ML estimates for real and hypothetical materials (not first-principles results)

Compound & Symmetry & Method & Result \\
\hline
scandium(III) sulfide & Fddd & ML-r²SCAN & electronic permittivity 7.0 \\
CrInBaF$_{6}$ & P3m1 & ML-HSE & electronic permittivity 2.9 \\
PdTl$_{2}$O$_{2}$ & C2 & ML-HSE & electronic permittivity 7.8 \\
RhLaSbO$_{6}$ & P312 & ML-HSE & electronic permittivity 4.5 \\
Cu2HgO4 & I41/a & ML-r²SCAN & electronic permittivity 11 \\
trirutile zinc antimonate & - & ML-r²SCAN & electronic permittivity by r2SCAN 4.2 \\
Ga$_{3}$Ra$_{3}$N$_{5}$ & C2/c & ML-r²SCAN & electronic permittivity 6.4 \\
Nb$_{7}$La$_{8}$AsO$_{32}$ & P2 & ML-r²SCAN & electronic permittivity by r2SCAN 4.5 \\